Approximate values: calculated results with some random noise added.

The short answer is that the approximate DFT (r2SCAN) vacancy formation energy for Mn migration by the vacancy mechanism in Rh (Fm-3m, fcc, on Rh's site, paired with a vacancy of Rh) is 1.67 eV.
For Pt with In in solid solution (850 K), the segregation energy at the deepest site at the approximate DFT (r2SCAN) level of theory is about -0.54 eV.
The table lists the approximate hybrid DFT (HSE06) transition level above valence band (+1/0) for a missing C atom in 4H-silicon carbide (P63mc) as about 1.5 eV.
With approximate DFT (r2SCAN), the unrelaxed work of separation for SiO2 with a Tl3Nb metal gate (remark: a learned potential made the glass) is about 0.13 J/m².
Evaluating the upper bound on the migration barrier (in all three dimensions) for diffusion of interstitial Ag in α-quartz silica (1+ charge state) with approximate DFT (r2SCAN) gives 1.24 eV.
The approximate hybrid DFT (HSE06) result for the binding energy (positive if they attract) (N_O(0) + Ta_Hf(+1) → N_O–Ta_Hf(+1)) of Ta replacing Hf neighboring N replacing O in hafnia (Pca21) is 0.26 eV.
The segregation energy (from the interior of Si0.25Ge0.75) obtained with approximate hybrid DFT (HSE06) for the Ge/Si0.25Ge0.75(001) heterojunction with an interfacial Ge or Si atom replaced by Mg (1.59×10¹⁴ per cm²) (remark: the alloy is an ordered stand-in) is -0.1 eV.
The approximate r2SCAN with hybrid band edges data give the hole barrier for an InGaAs2 channel with a Si0.7Y0.3O1.85 dielectric (remark: a learned potential made the glass; this method failed its lab check) as about 3.2 eV.
This section concerns a Σ3(112) CSL boundary in Cu hosting sulfur in interstitial void no. 1, whose segregation energy per defect in approximate r2SCAN (VASP, on a learned potential's structure, cutoff ev: 450, mesh ang: 32) is about 0.03 eV.
The electron barrier for a GaN channel with a La0.5Sc0.5O1.29N0.14 dielectric (remark: a learned potential made the glass; this method failed a lab check: barrier for electrons), according to approximate r2SCAN with hybrid band edges, is about 2.0 eV.
Result for the trigonal MgI2 (0001)/cubic CdS (111)A heterointerface, approximate r2SCAN+rVV10 with HSE06 band edges level, valence offset (film less substrate): -1.48 eV.
The entry for Ta replacing Hf neighboring Ga replacing Hf in HZO (Pc, an ordered alloy) records the approximate hybrid DFT (HSE06) metastable transition level above valence band (-2/-3) as 5.09 eV.
For N replacing C neighboring Be replacing Si in 4H-silicon carbide, the binding energy (positive if they attract) (between neutral defects) expected from approximate hybrid DFT (HSE06) is about 3.9 eV.
The approximate hybrid DFT (HSE06) functional places the binding energy (positive if they attract) (between neutral defects) for Zr replacing La neighboring Hf replacing La in A-lanthana (remark: a level of Hf_La(0) may be missing; a level of Zr_La(0) may be missing) at about 0.5 eV.
Note that the approximate DFT (r2SCAN) upper bound on the migration barrier (in all three dimensions) for diffusion of Ru-site Sn via Ru vacancies in hcp ruthenium is 2.62 eV.
Q: What is the approximate DFT (r2SCAN) shift of the band offsets (GaP less Si) for Pb in place of Si at the interface of GaP on Si(001) (0.84×10¹⁴ per cm²)? A: about 0.06 eV.
The approximate r2SCAN (Ansatz, on VASP's structure) value of the segregation energy from the bulk for the B-for-Si substitution at plane 4, site 1 (4-fold coordinated by Si) in a-Ti0.50Si0.50-on-Si contact sample 5 is about -1.26 eV.
System: Ir with Ti in solid solution (450 K); functional: approximate DFT (r2SCAN); segregation energy at the deepest site: -0.53 eV.
